Output of a DFT surrogate:

ML-r2SCAN run on orthorhombic Ru6NiCu5 (Immm) finished: estimated band gap with spin-orbit coupling = 0.00 eV
ML-r2SCAN run on ZnIn6Ga3Pd14 (Fmmm) finished: estimated band gap with spin-orbit coupling = 0.00 eV
ML-HSE06 run on rhombohedral CaCdSe2 (R-3m) finished: estimated band gap with spin-orbit coupling = 2.23 eV
ML-r2SCAN run on cubic Ta4Mo2C (Fd-3m) finished: estimated band gap with spin-orbit coupling = 0.00 eV
ML-HSE06 run on monoclinic CsAlBP2O8(OH) (P2_1/c) finished: estimated band gap with spin-orbit coupling = 7.45 eV
ML-r2SCAN run on rhombohedral Sc3Rh2Zn7 (R-3m) finished: estimated band gap with spin-orbit coupling = 0.00 eV
ML-HSE06 run on triclinic CsLiGa2Te2Cl4 (P1) finished: estimated band gap with spin-orbit coupling = 3.41 eV
ML-r2SCAN run on MoPd4Al5 (P4/mmm) finished: estimated band gap with spin-orbit coupling = 0.00 eV
ML-r2SCAN run on hexagonal Sc3V3FeTe2 (P-62m) finished: estimated band gap with spin-orbit coupling = 0.00 eV
ML-HSE06 run on La6TiS5 (C2/m) finished: estimated band gap with spin-orbit coupling = 0.00 eV
ML-r²SCAN+rVV10 run on tetragonal Pb5Hf4S13 (I4/mmm) finished: estimated band gap with spin-orbit coupling = 0.95 eV
ML-r2SCAN run on orthorhombic TiTaMn (Imma) finished: estimated band gap with spin-orbit coupling = 0.00 eV